# Neural-network predictions for materials that may not exist (not first-principles results)

* amorphous SiO2/HfO2 stack with an oxide layer whose cations are 75% cesium and 25% beryllium: ML-r2SCAN (remark: a learned potential made the glass; this method failed a lab check; the HfO2 is largely crystalline) gate threshold voltage shift -1.914 V
* ZnGa2O4 (space group R-3), for T = 300 K: ML-r2SCAN monoisotopic lattice thermal conductivity 7.6 W/(m·K)
* Sc4AgGa3 (space group R-3m): ML-r2SCAN predicted band-gap energy 0.00 eV
* fcc In, isolated V solute atom: ML-r2SCAN solution enthalpy referenced to the pure solute element 0.74 eV
* a-Al2O3 with a CuSc overlayer: ML-r2SCAN (remark: a learned potential made the glass; this method failed a lab check) gate electrode EWF 3.46 eV
* ZnGeSbP (space group Cc), silver interstitial, optimal growth conditions for forming the defect: ML-r2SCAN+rVV10 with HSE06 band edges (remark: further charges may be stable) defect formation energy with E_F halfway between the VBM and CBM 1.72 eV
* Zr3Ni on amorphous HfO2 with 7 O/nm² between them: ML-r2SCAN (remark: a learned potential made the glass; this method failed a lab check) gate electrode EWF 3.51 eV
* TiSiP2TeO12 (space group P-1): ML-r2SCAN+U E_form -2.39 eV per atom